{"compound": "KTaO₃/NaSbO₃, coherently strained to (001)-oriented NaNbO₃", "method": "an ML model of a dielectric-dependent hybrid + spin-orbit coupling", "remark": "this method failed a lab check", "VBO (KTaO₃ relative to NaSbO₃) [eV]": 0.60}
{"compound": "ZrW₂(100) (Fd3̄m)/GaP(110) (F4̄3m) interface", "method": "ML-r2SCAN+rVV10", "remark": "this method failed a lab check", "work of separation W_sep [J/m²]": 3.49}
{"compound": "Ba₄CaTi₄Sn₃P₂O₁₃", "space_group": "P3, No. 143", "method": "ML-r2SCAN meta-GGA", "compression modulus [GPa]": 48.1}
{"compound": "CdSe/Cd0.125Mg0.875S0.4375Te0.5625 on GaSb(001)", "method": "ML-HSE06 + spin-orbit coupling", "remark": "this method failed a lab check", "CBO (Cd₀.₁₂₅Mg₀.₈₇₅S₀.₄₃₇₅Te₀.₅₆₂₅ relative to CdSe) [eV]": 1.34}
{"compound": "glassy SrO/ZrO₂-doped Bi₂O₃ (15.8 mol% SrO and 8.8 mol% ZrO₂)", "method": "ML-r2SCAN with HSE06's shift", "remark": "a learned potential made the glass; this method failed a lab check", "estimated E_Tauc [eV]": 2.99}
{"compound": "SmOBr", "space_group": "P4/nmm, No. 129", "system": "at 300 K", "method": "ML-r2SCAN meta-GGA", "phonon thermal conductivity of the isotopically pure crystal [W m-1 K-1]": 6.0}
{"compound": "V(110) on rutile-type RuO₂(110)", "method": "ML-r2SCAN+rVV10", "remark": "this method failed a lab check", "work of separation W_sep [J/m²]": 5.37}
{"compound": "glassy SiO₂-Al₂O₃-Sc₂O₃ (molar ratio 74.2:15.1:10.7)", "method": "an ML model of a learned potential", "mass density (ρ) [g/cm3]": 2.53}